Q: What does ML-r²SCAN give for ScFeNiSn₂ (I4̄m2)?
A: The ħω_p is 2.6 eV.

Task: estimate the ML-r²SCAN result for Y₃Sc₂Mg₂ (Cmmm).
Answer: ħω_p 2.2 eV

Task: estimate the ML-r²SCAN result for Ra₃LaPd₄ (P2₁/m).
Answer: ħω_p 2.6 eV

Task: estimate the ML-r²SCAN result for Nb3In3Ni4Rh2 (Cmmm).
Answer: ħω_p 2.6 eV

Task: estimate the ML-r²SCAN result for HfTi4Ir (C2/m).
Answer: ħω_p 3.1 eV

Task: estimate the ML-r²SCAN result for Ba₂Mg₅In₃ (P4̄m2).
Answer: ħω_p 3.6 eV

Task: estimate the ML-r²SCAN result for Ca₂Hf₆Ga₆GeN₄ (Fd3̄m).
Answer: ħω_p 2.3 eV

Task: estimate the ML-r²SCAN result for Pd₂Pt₉Cu (P4/mmm).
Answer: ħω_p 5.7 eV

Task: estimate the ML-r²SCAN result for BaCuNi (P6̄2m).
Answer: ħω_p 2.7 eV

Task: estimate the ML-r²SCAN result for Sc₄Mg₃Pd (P4/mmm).
Answer: ħω_p 3.4 eV

Task: estimate the ML-r²SCAN result for SrRh₂PdC (P4/mmm).
Answer: ħω_p 2.7 eV

Task: estimate the ML-r²SCAN result for Ba₆MnAlCu₁₀Ge₈ (R3m).
Answer: ħω_p 2.8 eV

Q: What does ML-r²SCAN, from the Fermi surface give for ZrCo3 (P6/mmm)?
A: The average plasma frequency is 3.1 eV.

Q: What does ML-r²SCAN give for CaPt₂Zn₉ (I4₁/amd)?
A: The ħω_p is 3.8 eV.

Task: estimate the ML-r²SCAN result for Mn8Sn2Hg2As2Se19 (P-6m2).
Answer: ħω_p 1.2 eV

Q: What does ML-r²SCAN give for Ca₃Ga₂Si₂ (Immm)?
A: The ħω_p is 2.8 eV.

Task: estimate the ML-r²SCAN result for Mg₆Ir₅Cu (Immm).
Answer: ħω_p 5.5 eV

Q: What does ML-r²SCAN+rVV10 give for TaMoFeCoSi₂ (Pmm2)?
A: The ħω_p is 1.5 eV.

Task: estimate the ML-r²SCAN result for Mg2Cu12P7 (P-6).
Answer: ħω_p 2.5 eV

Task: estimate the ML-r²SCAN result for Zr₃Ru₂Cu (P4/mmm).
Answer: ħω_p 4.0 eV

Q: What does ML-r²SCAN give for YCa₃Au (P2₁/m)?
A: The ħω_p is 2.1 eV.

Q: What does ML-r²SCAN give for Ti₂Pd₈As (Immm)?
A: The ħω_p is 2.8 eV.

Q: What does ML-r²SCAN+rVV10 give for AsNiSe (P3m1)?
A: The ħω_p is 5.2 eV.

Q: What does ML-r²SCAN give for Si₄As₆Ru₁₅ (R3̄m)?
A: The ħω_p is 3.4 eV.

Q: What does ML-r²SCAN give for Y₁₆Zn₃SiAu₁₃ (P4₂nm)?
A: The ħω_p is 3.4 eV.

Q: What does ML-r²SCAN+rVV10 give for In₆Bi₂Sb₃AsS₁₂ (P2/m)?
A: The ħω_p is 1.2 eV.

Task: estimate the ML-r²SCAN result for Li₆FeIn₂ (P6̄2m).
Answer: ħω_p 3.6 eV

Task: estimate the ML-r²SCAN result for Os₂Ge (Pnma).
Answer: ħω_p 3.5 eV

Task: estimate the ML-r²SCAN result for La₃Ga₈Tc₆Sn₂Ir₃ (Cm).
Answer: ħω_p 2.2 eV

Task: estimate the ML-r²SCAN, from the Fermi surface result for Ni₃Rh₃Ga₂ (Pmmm).
Answer: average plasma frequency 4.2 eV

Q: What does ML-r²SCAN give for Al₃Cr₂Ni₁₇P₅ (P4/mmm)?
A: The ħω_p is 2.1 eV.

Task: estimate the ML-r²SCAN result for Y₃Ru₃Ga₈ (Immm).
Answer: ħω_p 2.7 eV